Formula	Method	Remark	Hole barrier from the first layer into the second [eV]
GaAs1−xSbx (x = 0.6875)/In0.6875Ga0.3125As0.5P0.5 heterojunction on a (001) InP substrate	ML-HSE06 + spin-orbit coupling	this method failed a lab check	0.74
AlxGa1−xSb (x = 0.5625)/InxGa1−xAs (x = 0.25) heterojunction on a (001) InAs0.375Sb0.625 substrate	ML-HSE06 + spin-orbit coupling	this method failed a lab check	-0.08
HgxCd1−xTe (x = 0.5625)/CdSe1−xTex (x = 0.625) heterojunction on a (001) CdTe substrate	ML-HSE06 + spin-orbit coupling	this method failed a lab check	0.36
Al0.4375Ga0.5625As0.75P0.25/AlxGa1−xAs (x = 0.1875) heterojunction on a (110) GaAs substrate	ML-HSE06 + spin-orbit coupling	this method failed a lab check	-0.23
GaSb/In0.3125Al0.6875As0.375P0.625 heterojunction on a (001) GaAs substrate	ML-HSE06 + spin-orbit coupling	this method failed a lab check	1.74
Cd0.5625Mg0.4375Se0.6875Te0.3125/Al0.625Ga0.375As0.25Sb0.75 on AlSb(001)	ML-HSE06 + spin-orbit coupling	this method failed a lab check	-1.16
InxAl1−xAs (x = 0.625)/GaAs1−xSbx (x = 0.125) heterojunction on a (001) InP substrate	ML-HSE06 + spin-orbit coupling	this method failed a lab check	-0.43
InxGa1−xAs (x = 0.8125)/AlxGa1−xAs (x = 0.625) heterojunction on a (001) InP substrate	ML-HSE06 + spin-orbit coupling	this method failed a lab check	0.26